{"compound": "IrSb2", "space_group": "P21/c", "system": "Ge on Sb's site, in the growth that favours it most", "method": "ML-r2SCAN with HSE06 band edges", "remark": "further charges may be stable", "formation energy with Fermi level in mid gap [eV]": 0.18}